Machine-learning estimates, not calculations

estimated DFT-HSE06 predicts that B on Si's site next to vanadium (V, which isn't a vacancy) on Si's site in 3C-SiC in F-43m has a binding energy E_b (energy cost of separating the pair) for B_{Si}^-1 + vanadium_{Si}^0 → (B_{Si}–vanadium_{Si})^-1 of 0.13 eV. ML-predicted DFT-HSE06 gives a Sc_{Hf}-N_{i} pair in ferroelectric orthorhombic hafnia a binding energy E_b (energy cost of separating the pair) for Fermi level at the host's own trapped hole's level of 0.15 eV. ML-estimated DFT-HSE06 predicts that a Na_{Al}-Zr_{La} pair in rhombohedral LAO in R-3c has a binding energy E_b (energy cost of separating the pair) for Na_{Al}^+1 + Zr_{La}^+1 → (Na_{Al}–Zr_{La})^+2 of 0.54 eV. ML-estimated DFT-HSE06 predicts that a Ca_{Ga}-I_{O} pair in beta-gallium(III) oxide in C2/m has a binding energy E_b (energy cost of separating the pair) for neutral pair from neutral constituents of 3.98 eV. surrogate DFT-HSE06 gives an Al_{La}-C_{La} pair in A-type lanthana a binding energy E_b (energy cost of separating the pair) for Fermi level in the middle of the gap of 0.58 eV. surrogate DFT-HSE06 gives Ag on Si's site next to N on O's site in alpha-quartz SiO2 in P3221 a binding energy E_b (energy cost of separating the pair) for Fermi level at the valence band maximum of 3.96 eV. ML-predicted DFT-HSE06 predicts that a Bi_{Ge}-Mg_{Ge} pair in diamond-cubic germanium in Fd-3m has a binding energy E_b (energy cost of separating the pair) for Bi_{Ge}^+1 + Mg_{Ge}^-2 → (Bi_{Ge}–Mg_{Ge})^-1 of 0.83 eV. ML-predicted DFT-HSE06 predicts that a Cu_{Zn}-Si_{Zn} pair in zinc-blende ZnTe has a binding energy E_b (energy cost of separating the pair) for Cu_{Zn}^-1 + Si_{Zn}^0 → (Cu_{Zn}–Si_{Zn})^-1 of 0.18 eV. ML-estimated DFT-HSE06 gives a Fe_{B}-Lu_{B} pair in h-boron nitride a binding energy E_b (energy cost of separating the pair) for Fermi level at the conduction band minimum of 0.47 eV. ML-DFT-HSE06 gives a Mg_{Zn}-Na_{i} pair in B4 zinc oxide a binding energy E_b (energy cost of separating the pair) for neutral pair from neutral constituents of 0 eV. ML-estimated DFT-HSE06 predicts that an Ag_{Ge}-Na_{Ge} pair in rutile germania in P42/mnm has a binding energy E_b (energy cost of separating the pair) for Fermi level in the middle of the gap of 0.08 eV. estimated DFT-HSE06 predicts that Re on Al's site next to interstitial Be in alpha-Al2O3 in R-3c has a binding energy E_b (energy cost of separating the pair) for Re_{Al}^+3 + Be_{i}^+2 → (Re_{Al}–Be_{i})^+5 of -2.08 eV. surrogate DFT-HSE06 gives a C_{O}-O_{i} pair in monoclinic zirconium dioxide a binding energy E_b (energy cost of separating the pair) for C_{O}^0 + O_{i}^-2 → (C_{O}–O_{i})^-2 of 1.39 eV. surrogate DFT-HSE06 predicts that a B_{In}-B_{In} pair in ZB indium phosphide has a binding energy E_b (energy cost of separating the pair) for B_{In}^0 + B_{In}^0 → (B_{In}–B_{In})^0 of -0.24 eV. ML-estimated DFT-HSE06 gives Ca on Si's site next to interstitial O in β-Si3N4 in P63/m a binding energy E_b (energy cost of separating the pair) for Ca_{Si}^+1 + O_{i}^+1 → (Ca_{Si}–O_{i})^+2 of 1.67 eV. ML-DFT-HSE06 gives a vacancy of Si next to interstitial Ni in diamond cubic Si in Fd-3m a binding energy E_b (energy cost of separating the pair) for neutral pair from neutral constituents of 1.33 eV.